Estimates from a network trained on simulations for known or invented materials

compound, symmetry, case, theory, result
Fe8Cu3Ga4Sn2As2, R-3m, (0001) surface, ML-DFT (r2SCAN), DFT-r2SCAN CH₃ adsorption energy 0.7 eV
FeGa₄(0 0 1) slab, P4/mmm, -, ML-DFT (r2SCAN), hydrogen adsorption energy calculated with the r²SCAN functional -0.3 eV
Lu2Ru2O7, Fd-3m, (110) surface, ML-DFT (r2SCAN), DFT-r2SCAN OH adsorption energy -0.6 eV
IrCr4As4, I4/m, (100) surface, ML-DFT (r2SCAN), fluorine adsorption energy calculated with the r²SCAN functional -0.8 eV
Hf6Sc3SiTe4S4, P3m1, (01-11) surface, ML-RPBE, RPBE ΔE_ads(*H) -0.6 eV
NaCu₄S₄(101̄1) slab, P3̄m1, -, ML-RPBE, energy of adsorption of OOH (GGA-RPBE) 4.1 eV
Li7NpO6, R3, (3-1-21) surface, an ML model of the study of adsorption in HSE06+D4 (starting from r²SCAN's structures), CO adsorption energy (HSE06+D4) -0.6 eV
TiFeIrZn(1 0 1) slab, I4̄2m, -, ML-RPBE, energy of adsorption of CO (GGA-RPBE) -1.8 eV
TiRuO4, Cmmm, (100) surface, ML-DFT (r2SCAN), DFT-r2SCAN OOH adsorption energy 3.6 eV
Co8MgV2, Immm, (001) surface, ML-RPBE, energy of adsorption of CO (GGA-RPBE) -1.6 eV
Sr₂Rh₁₂P₇(0001) slab, P3̄, -, ML-DFT (r2SCAN), DFT-r2SCAN COOH adsorption energy -1.9 eV
CrGe₄WO₆(1 0 0) slab, P4/mmm, -, ML-RPBE, RPBE ΔE_ads(*N) 0.4 eV
ScCuIn₂(1 0 1) slab, Cmcm, -, ML-RPBE, energy of adsorption of OH (GGA-RPBE) -1.4 eV
SmScS₃(1 0 1) slab, Pnma, -, ML-RPBE, RPBE ΔE_ads(*N) 1.5 eV
Pd3C2, P-1, (010) surface, ML-DFT (r2SCAN), DFT-r2SCAN CH₃ adsorption energy 0.5 eV
FeIr₆Zn(2 0 1) slab, P4/mmm, -, ML-RPBE, energy of adsorption of COOH (GGA-RPBE) -0.8 eV
Ru2PtO6, P4/mbm, (221) surface, ML-DFT (r2SCAN), sulfur adsorption energy calculated with the r²SCAN functional -0.4 eV
YRu₂P₂(0 0 1) slab, I4/mmm, -, ML-RPBE, RPBE ΔE_ads(*N) -0.6 eV
LaNi4Zn8, I4/mmm, (100) surface, an ML model of the study of adsorption in HSE06 (starting from r²SCAN's structures), HSE06 ΔE_ads(H) -0.5 eV
Ta6Te3Se, P31m, (10-10) surface, an ML model of the study of adsorption in HSE06+D4 (starting from r²SCAN's structures), energy of adsorption of hydrogen from D4-corrected HSE06 -0.9 eV
SrGe₇P₁₂(011̄2) slab, R3̄, -, ML-RPBE, RPBE ΔE_ads(*S) -0.6 eV
Zr₂Fe₃Ir(0001) slab, P6₃/mmc, -, ML-RPBE, energy of adsorption of CO (GGA-RPBE) -2.2 eV
Ag2V2O7, P-1, (001) surface, ML-RPBE, energy of adsorption of CO (GGA-RPBE) -0.3 eV
Sn₈GaAs₂(5 1 1̄) slab, C2/m, -, ML-RPBE, RPBE ΔE_ads(*H) 0.1 eV